{"formula": "Ia-3 Gd2O3(110) on I-42m Zr3GeO8(101), fit 2", "xc": "ML-r2SCAN+rVV10", "remark": "this method failed a lab check", "separation work [J m⁻²]": 2.76}
{"formula": "rhombohedral Bi(01-12) covered by trigonal BaMg2Sb2(0001)", "xc": "ML-r2SCAN+rVV10", "remark": "this method failed a lab check", "separation work [J m⁻²]": 0.60}
{"formula": "cubic Cu3TaS4(100) covered by tetragonal RbAlF4(001)", "xc": "ML-r2SCAN+rVV10", "remark": "this method failed a lab check", "separation work [J m⁻²]": 0.49}
{"formula": "Fd-3m Bi2Ir2O7(100) on P6/mmm LaZn5(10-10)", "xc": "ML-r2SCAN+rVV10", "remark": "this method failed a lab check", "separation work [J m⁻²]": 3.78}
{"formula": "hexagonal AlN(0001)A covered by hexagonal AuSn(0001), lattice match 3", "xc": "ML-r2SCAN+rVV10", "remark": "this method failed a lab check", "separation work [J m⁻²]": 2.25}
{"formula": "Pm-3m PrCd(100) on Cmcm Ta3N5(110)", "xc": "ML-r2SCAN+rVV10", "remark": "this method failed a lab check", "separation work [J m⁻²]": 2.53}
{"formula": "orthorhombic TiSi(001) covered by cubic TaN(100)", "xc": "ML-r2SCAN+rVV10", "remark": "this method failed a lab check", "separation work [J m⁻²]": 2.42}
{"formula": "P-4m2 InGaP2(100) [zincblende (110)] on R-3m Sb2Te2Se(0001)", "xc": "ML-r2SCAN+rVV10", "remark": "this method failed a lab check", "separation work [J m⁻²]": 0.30}
{"formula": "hexagonal MoS2(0001) covered by cubic MgPd(110)", "xc": "ML-r2SCAN+rVV10", "remark": "this method failed a lab check", "separation work [J m⁻²]": 0.81}
{"formula": "Fm-3m HoTe(100) on Pnma Ca2GeO4(101)", "xc": "ML-r2SCAN+rVV10", "remark": "this method failed a lab check", "separation work [J m⁻²]": 0.85}
{"formula": "orthorhombic Bi2Al4O9(010) covered by cubic Cu3NbSe4(100)", "xc": "ML-r2SCAN+rVV10", "remark": "this method failed a lab check", "separation work [J m⁻²]": 0.55}
{"formula": "tetragonal CuGaSe2(110) covered by cubic Au(111), lattice match 3", "xc": "ML-r2SCAN+rVV10", "remark": "this method failed a lab check", "separation work [J m⁻²]": 0.96}